Approximate values from a learned model for known or invented materials

Calculations on ZrAl2Ga2 (I4/m) with ML-DFT-r2SCAN yield a Re(ε) at 633 nm of -3.6. With ML-DFT-r2SCAN, we obtain for Sr4Ir2In5 (P2/m) a Re(ε) at 633 nm of -6.5. Calculations on Mg24Mn3CoCu8 (P3m1) with ML-DFT-r2SCAN yield a Re(ε) at 633 nm of -16.0. With ML-DFT-r2SCAN, we obtain for ZrTi2Pd (Ima2) a Re(ε) at 633 nm of -6.4. Calculations on Fe2VRh (Fm-3m) with ML-DFT-r2SCAN yield a Re(ε) at 633 nm of 1.6. With ML-DFT-r2SCAN, we obtain for Nb2NB2 (Cmmm) a Re(ε) at 633 nm of -0.4. With ML-DFT-r2SCAN, we obtain for CrFeMg4Zr2 (P4/mmm) a Re(ε) at 633 nm of -0.4. Calculations on La3YAu2 (Pmc21) with ML-DFT-r2SCAN yield a Re(ε) at 633 nm of -7.5.